Properties predicted by machine learning for known or invented materials:

As2CaO6 in R3, no. 146 | ML-r²SCAN+rVV10 | bulk modulus B 131 GPa
AgOs4Rh3Sb12 in P-4c2, no. 116 | ML-DFT-r2SCAN | rigidity modulus 76 GPa
Ba2PdPt4Ga3 in P-4m2, Pt and Ga on each other's sites, charge: 0 | ML-DFT-r2SCAN | defect formation energy E_form of a closely spaced antisite pair 0.84 eV
NiO4Pt2Zn(110) in Pnnm, no. 58 | an ML model of the study of adsorption in HSE06 (starting from r²SCAN's structures) | H adsorption energy (HSE06) -0.92 eV
amorphous As42Al26Sc25Ti7 oxynitride with 25% N | ML-DFT-HSE06 (remark: a learned potential made the glass) | estimated band gap E_g including band-tail states 3.56 eV
BaSr11(001) in P4/mmm, no. 123 | ML-DFT-r2SCAN | specific surface energy 0.32 J m⁻²
CoO8P2Te in P2_1/m, no. 11 | ML-r²SCAN+U | effective mass of electrons 5.1 m0
largely disordered SrZr/amorphous HfO2 interface | ML-DFT-r2SCAN (remark: a learned potential made the glass; this method failed a lab check) | EWF 3.29 eV
Li3YIn4FeN7 in P-1 | ML-DFT-r2SCAN | total (electronic + ionic) dielectric constant 18.1
I4/mmm TiGa3(001) on Amm2 BaTiO3(100) | ML-r²SCAN+rVV10 (remark: this method failed a lab check) | work of interfacial separation 2.10 J m⁻²
BaKNbS4 in P-1, no. 2 | ML-r²SCAN+rVV10 | effective mass of electrons 1.85 m0
C12H9BrN2O2S in P-1, no. 2 | ML-DFT-HSE06 | estimated band-gap energy 3.44 eV
AlCaO5Ta(11-1) in C2/c, no. 15 | ML-r²SCAN+rVV10 | specific surface energy 1.43 J m⁻²
Ag2BeS4Si in I-4, no. 82 | ML-HSE06+D3 | estimated band-gap energy 3.45 eV
Ba2CuO6Os in I4/mmm, no. 139 | ML-DFT-r2SCAN (remark: without LO-TO splitting) | highest phonon wavenumber at q = 0 (without LO–TO splitting) 729 1/cm
As2K3LaO8 in P2_1, no. 4 | ML-DFT-r2SCAN | total (electronic + ionic) dielectric constant 10.5